{"formula": "monoclinic Na₂TlMnF₈", "sg": "C2/m", "xc": "ML-r2SCAN+U", "Young's modulus E [GPa]": 48.8}
{"formula": "triclinic calcium pyrotantalate", "sg": "P1̄", "xc": "ML-r2SCAN", "Young's modulus E [GPa]": 105}
{"formula": "Mg3Ge2P2", "sg": "Cm", "xc": "ML-PBEsol", "Young's modulus E [GPa]": 77}
{"formula": "AgInGe2N4", "sg": "I-4", "xc": "ML-r2SCAN+rVV10", "Young's modulus E [GPa]": 173}
{"formula": "monoclinic Rb₅SnP₃", "sg": "C2/c", "xc": "ML-r2SCAN", "Young's modulus E [GPa]": 23.4}
{"formula": "CNiSi", "sg": "Pnma", "xc": "ML-PBEsol", "Young's modulus E [GPa]": 248}
{"formula": "orthorhombic K₂Cu₂SnSe₄", "sg": "Ibam", "xc": "ML-r2SCAN+rVV10", "Young's modulus E [GPa]": 38.7}
{"formula": "monoclinic Li₂Al₂O₃F₂", "sg": "C2/m", "xc": "ML-r2SCAN", "Young's modulus E [GPa]": 151}
{"formula": "orthorhombic HfZrUO₆F₂", "sg": "Cmm2", "xc": "ML-r2SCAN", "Young's modulus E [GPa]": 170}
{"formula": "orthorhombic Sr₂IrZn", "sg": "Amm2", "xc": "ML-r2SCAN+rVV10", "Young's modulus E [GPa]": 55}
{"formula": "triclinic C₁₀H₈MnTe₁₄", "sg": "P1̄", "xc": "ML-r2SCAN+rVV10", "Young's modulus E [GPa]": 22.4}
{"formula": "hexagonal Ti₂IrRhIn₂", "sg": "P6̄m2", "xc": "ML-r2SCAN", "Young's modulus E [GPa]": 103}
{"formula": "monoclinic Ba₃In₂WO₃", "sg": "Pm", "xc": "ML-r2SCAN", "Young's modulus E [GPa]": 54}
{"formula": "pyrochlore Tm₂Mn₂O₇", "xc": "ML-r2SCAN+U", "Young's modulus E [GPa]": 322}
{"formula": "tetragonal TaNbIn", "sg": "P4/nmm", "xc": "ML-PBEsol", "Young's modulus E [GPa]": 134}
{"formula": "MnRh2", "sg": "Fd-3m", "xc": "ML-r2SCAN", "Young's modulus E [GPa]": 233}
{"formula": "orthorhombic CaSc₂Ti₄O₈", "sg": "Pmn2₁", "xc": "ML-r2SCAN", "Young's modulus E [GPa]": 257}
{"formula": "monoclinic Ta₃In₁₅Ru₁₂Rh₈W₂", "sg": "P2", "xc": "ML-r2SCAN", "Young's modulus E [GPa]": 199}
{"formula": "rhombohedral Hf₁₃Ti₃Mn₈Ni₃P₆Se₈", "sg": "R3m", "xc": "ML-r2SCAN", "Young's modulus E [GPa]": 172}
{"formula": "monoclinic C₈H₂₀ClLiO₈", "sg": "C2/c", "xc": "ML-r2SCAN+rVV10", "Young's modulus E [GPa]": 18.1}
{"formula": "Sc6P2SSe3", "sg": "C2/m", "xc": "ML-r2SCAN", "Young's modulus E [GPa]": 151}
{"formula": "tetragonal MgZr₁₂Pd₄Rh₅", "sg": "P4̄m2", "xc": "ML-r2SCAN", "Young's modulus E [GPa]": 105}
{"formula": "hexagonal Sc₃CuAl₃Ge₂", "sg": "P6̄2m", "xc": "ML-r2SCAN", "Young's modulus E [GPa]": 166}
{"formula": "rhombohedral Ti₂Si₃Ni₂₄Sb₉", "sg": "R3̄m", "xc": "ML-r2SCAN", "Young's modulus E [GPa]": 148}